Estimates from a network trained on simulations (not simulated directly):

Crystal	Space group	Case	Method	Remark	Result
Hf2ZnAl3	P6_3/mmc	-	ML-DFT (r2SCAN)	-	plasma frequency 3.20 eV
interface between Ru (0001) and TaN-ended ε-Fe2N-type Ta2N (−12−11)	-	-	ML-r2SCAN+rVV10	this method failed a lab check	work of separation 4.96 J/m²
Tl4In2Cr3HfSi2Se16 (100)	C2	-	ML-RPBE	-	adsorption energy of OH by RPBE 0.60 eV
amorphous 66SiO2-19ZrO2-15SrO (mol%)	-	-	ML-r2SCAN+rVV10	a learned potential made the glass	formation energy -3.17 eV/atom
BaZrO3–YInO3 heterointerface, strained to LaSc0.25In0.75O3 (001)	-	-	an ML model of a dielectric-dependent hybrid + spin-orbit coupling	this method failed a lab check	electron barrier from the first layer into the second -0.21 eV
Ca4O4Se3	Amm2	neutral vacant oxygen site (Va_O), O-rich conditions	ML-DFT (r2SCAN)	-	defect formation energy 2.95 eV
Zr15NbO32	P1	-	ML-hybrid DFT (HSE06)	-	predicted band gap 1.86 eV
a-Sb4S90Se6	-	-	ML-r2SCAN+rVV10	a learned potential made the glass	formation energy 0.06 eV/atom
V2FeNi6	C2/m	neutral vacant iron site (Va_Fe), Fe-rich conditions	ML-DFT (r2SCAN)	-	defect formation energy 1.76 eV
ScB12/Si (111) metal-semiconductor junction	-	-	ML-DFT (r2SCAN)	-	interface energy 1.32 J/m²
As2Ru2O5(RuO3)2	P2_1/c	chlorine replacing oxygen (Cl_O), under the most favorable growth conditions for the defect	ML-r2SCAN with HSE06 band edges	further charges may be stable	formation energy with Fermi level in mid gap 1.85 eV
Yb12YZn2Si6	I4/mmm	-	ML-DFT (r2SCAN)	-	plasma frequency 1.22 eV
Li4CoSc2	R-3m	-	ML-DFT (r2SCAN)	-	shear modulus 15.5 GPa
Ag4HgP12	P2_1/c	-	ML-r2SCAN+D4	-	predicted band gap 0.96 eV
MgBeSe2	P4_12_12	-	ML-r2SCAN and r2SCAN+rVV10	-	static permittivity 7.3
Be2TeSe	P-4m2	(112) surface	ML-DFT (r2SCAN)	-	ionization potential 5.80 eV
VIr/BAs (001) metal-semiconductor junction	-	-	ML-r2SCAN with HSE06 band edges	this method failed a lab check	electron barrier 1.24 eV
ZnO (0001)A/Ca3AsN (110) junction	-	-	ML-r2SCAN+rVV10	this method failed a lab check	work of separation 2.12 J/m²
In0.0625Al0.9375As0.25Sb0.75–InxGa1−xAs (x = 0.25) heterointerface, strained to GaSb (110)	-	-	ML-HSE06 + spin-orbit coupling	this method failed a lab check	hole barrier from the first layer into the second -0.10 eV
LaCo2Zn5 (001)	Immm	-	ML-DFT (r2SCAN)	-	work function 3.35 eV
CoBNb2O8	P2	(101) surface	ML-DFT (r2SCAN)	-	adsorption energy of N by r2SCAN 2.26 eV
Ta3B4/In2AsP (001) metal-semiconductor junction	-	-	ML-r2SCAN with HSE06 band edges	this method failed a lab check	electron barrier 0.02 eV
cubic ZrO2 (111) deposited on TaBO4 (100)	-	-	ML-r2SCAN+rVV10 with HSE06 band edges	-	valence offset (film less substrate) 0.08 eV
ScSi (010)/IrF3 (01-12) Schottky contact	-	-	ML-r2SCAN+rVV10 with HSE06 band edges	this method failed a lab check	electron barrier 2.26 eV
CaHfTa2N4	R3m	-	ML-DFT (r2SCAN)	-	bulk modulus 257 GPa
ML α-In2Se3 (tetrahedral In down)/WSi2 (110) interface	-	-	ML-r2SCAN+rVV10	-	unrelaxed work of separation 1.67 J/m²
a-Ge28S72	-	-	ML-r2SCAN+D3	a learned potential made the glass	formation energy -0.22 eV/atom
Ba2CuAs2	C2/c	-	ML-DFT (r2SCAN)	-	energy of formation -1.00 eV per atom
bilayer of PtAsSe	-	-	ML-r2SCAN+rVV10	this method failed a lab check	work of separation 0.465 J/m²
HfO2 covered by crystalline Ti3ScN4, interfacial oxygen 2 nm⁻²	-	-	ML-DFT (r2SCAN)	a learned potential made the glass; this method failed a lab check	effective work function 4.33 eV
Ba3Al14Si7Sb2O36	P1	-	ML-DFT (r2SCAN)	-	mean linear thermal expansion at 300 K 3.8 ppm/K